# Predictions of a model fitted to DFT for possibly hypothetical materials

- amorphous barium hafnium silicon oxide (Ba₀.₄Hf₀.₃₄Si₀.₂₆O₁.₆): ML-r2SCAN+rVV10 (remark: a learned potential made the glass) elastic modulus 64 GPa
- amorphous Si51Al49 oxynitride with 11% N: ML-r2SCAN+rVV10 (remark: a learned potential made the glass) elastic modulus 115 GPa
- 48.1Ta$_{2}$O$_{5}$·32.6SiO$_{2}$·19.3TiO$_{2}$ glass: ML-r2SCAN+rVV10 (remark: a learned potential made the glass) elastic modulus 85 GPa
- amorphous AlSiON (25.5 at.% Al, 13.7 at.% Si, 51.1 at.% O and 9.7 at.% N): ML-r2SCAN+rVV10 (remark: a learned potential made the glass) elastic modulus 142 GPa
- amorphous N-Co-P (13 at.% Co and 7 at.% P, balance N): ML-DFT-r2SCAN (remark: a learned potential made the glass; the modulus is about 15% above a fully relaxed glass's) elastic modulus 51.5 GPa
- amorphous Sb50W4Se46: ML-r2SCAN+rVV10 (remark: a learned potential made the glass) elastic modulus 23.1 GPa
- amorphous Te-As-Si (29 at.% As and 21 at.% Si, balance Te): ML-r2SCAN+rVV10 (remark: a learned potential made the glass) elastic modulus 19.6 GPa
- amorphous zirconium hafnium lanthanum oxide (Zr₀.₆₅Hf₀.₂₆La₀.₀₉O₁.₉₅₅): ML-r2SCAN+rVV10 (remark: a learned potential made the glass) elastic modulus 134 GPa